# Values estimated by a neural network (not first-principles results)

| Compound | Method | Remark | Work of separation [J/m²] |
|---|---|---|---|
| TiAl$_{3}$(112) [I4/mmm]/CsBr(100) [Pm$\bar{3}$m] interface | ML-r2SCAN+rVV10 | this method failed a lab check | 0.41 |
| Al(100) [Fm$\bar{3}$m]/Ru(0001) [P6$_{3}$/mmc] interface | ML-r2SCAN+rVV10 | this method failed a lab check | 4.69 |
| P4/nmm LaOF(001) on P63mc GaN(11-20) | ML-r2SCAN+rVV10 | this method failed a lab check | 1.98 |
| Cu$_{2}$ZnSiS$_{4}$(110) [Pmn2$_{1}$]/BeS(111)A [F$\bar{4}$3m] interface, fit 2 | ML-r2SCAN+rVV10 | this method failed a lab check | 0.66 |
| Im-3m Fe(100) on P4/nmm BiOF(001) | ML-r2SCAN+rVV10 | this method failed a lab check | 0.88 |
| TiAl$_{3}$(101) [I4/mmm]/Al$_{2}$O$_{3}$(0001) [R$\bar{3}$c] interface | ML-r2SCAN+rVV10 | this method failed a lab check | 1.69 |
| I-42m Cu2ZnSiTe4(001) on Pm-3m HoTl(100) | ML-r2SCAN+rVV10 | this method failed a lab check | 2.55 |
| I-42d AgAlSe2(110) on P31c Ge3N4(10-10) | ML-r2SCAN+rVV10 | this method failed a lab check | 1.47 |
| HoN(100) [Fm$\bar{3}$m]/AgCu$_{2}$PS$_{4}$(110) [Pmn2$_{1}$] interface | ML-r2SCAN+rVV10 | this method failed a lab check | 0.79 |
| RuAl(110) [Pm$\bar{3}$m]/LuS(100) [Fm$\bar{3}$m] interface | ML-r2SCAN+rVV10 | this method failed a lab check | 2.55 |
| Ge$_{3}$N$_{4}$(10$\bar{1}$0) [P31c]/GeS(001) [Pnma] interface, fit 3 | ML-r2SCAN+rVV10 | this method failed a lab check | 1.25 |
| orthorhombic Ag2BaSnSe4(001) covered by face-centered cubic Al(111), lattice match 3 | ML-r2SCAN+rVV10 | this method failed a lab check | 0.78 |
| InGa$_{3}$N$_{4}$(010) [Cm] [wurtzite (11-20)]/Ga$_{2}$O$_{3}$(01$\bar{1}$2) [R$\bar{3}$c] interface | ML-r2SCAN+rVV10 | this method failed a lab check | 2.84 |
| In(110) [I4/mmm]/ScPd$_{2}$(110) [Fd$\bar{3}$m] interface | ML-r2SCAN+rVV10 | this method failed a lab check | 2.47 |
| RbBr(110) [Fm$\bar{3}$m]/BaMg$_{2}$As$_{2}$(0001) [P$\bar{3}$m1] interface | ML-r2SCAN+rVV10 | this method failed a lab check | 0.38 |
| P-31c Ti6O(10-11) on P6222 NbSi2(0001) | ML-r2SCAN+rVV10 | this method failed a lab check | 4.41 |
| Pm-3m PdCu3(110) on Pnma NiSi(111) | ML-r2SCAN+rVV10 | this method failed a lab check | 3.72 |
| I4/mmm ZrAl3(001) on Cmcm BaPd(010) | ML-r2SCAN+rVV10 | this method failed a lab check | 1.46 |
| RuSb$_{2}$(110) [Pnnm]/InP(111)B [F$\bar{4}$3m] interface | ML-r2SCAN+rVV10 | this method failed a lab check | 1.30 |
| LiRhO$_{2}$(0001) [R$\bar{3}$m]/As$_{2}$SO$_{6}$(001) [P2$_{1}$2$_{1}$2] interface | ML-r2SCAN+rVV10 | this method failed a lab check | 0.54 |
| TiIr$_{3}$(110) [Pm$\bar{3}$m]/Ga$_{2}$O$_{3}$(01$\bar{1}$2) [R$\bar{3}$c] interface | ML-r2SCAN+rVV10 | this method failed a lab check | 2.38 |
| AgAlS$_{2}$(101) [I$\bar{4}$2d]/Nb$_{5}$B$_{6}$(010) [Cmmm] interface | ML-r2SCAN+rVV10 | this method failed a lab check | 2.64 |
| TaN(100) [Fm$\bar{3}$m]/Os(0001) [P6$_{3}$/mmc] interface | ML-r2SCAN+rVV10 | this method failed a lab check | 4.16 |
| Ga$_{2}$AsP(100) [P$\bar{4}$m2] [zincblende (110)]/NiO(100) [Fm$\bar{3}$m] interface | ML-r2SCAN+rVV10 | this method failed a lab check | 0.77 |
| I41/amd Sn(101) on P3221 CaIr2P2(0001) | ML-r2SCAN+rVV10 | this method failed a lab check | 1.75 |
| ScAl$_{3}$(100) [Pm$\bar{3}$m]/CaTiO$_{3}$(010) [Pnma] interface | ML-r2SCAN+rVV10 | this method failed a lab check | 2.16 |
| Cu$_{3}$Al(001) [Pmmn]/CdS(100) [F$\bar{4}$3m] interface | ML-r2SCAN+rVV10 | this method failed a lab check | 1.41 |
| CaCN$_{2}$(01$\bar{1}$2) [R$\bar{3}$m]/La$_{2}$Hf$_{2}$O$_{7}$(110) [Fd$\bar{3}$m] interface | ML-r2SCAN+rVV10 | this method failed a lab check | 0.84 |
| SrSnO$_{3}$(001) [Pnma]/Li$_{2}$S(110) [Fm$\bar{3}$m] interface | ML-r2SCAN+rVV10 | this method failed a lab check | 1.49 |
| Ta$_{2}$GaC(0001) [P6$_{3}$/mmc]/Sr$_{3}$Sn$_{2}$O$_{7}$(100) [Cmcm] interface | ML-r2SCAN+rVV10 | this method failed a lab check | 1.45 |
| LiTa$_{3}$O$_{8}$(110) [C2/c]/TaRuSb(110) [F$\bar{4}$3m] interface | ML-r2SCAN+rVV10 | this method failed a lab check | 1.40 |
| AlInAs$_{2}$(100) [P$\bar{4}$m2] [zincblende (110)]/CdCN$_{2}$(01$\bar{1}$2) [R$\bar{3}$m] interface | ML-r2SCAN+rVV10 | this method failed a lab check | 0.89 |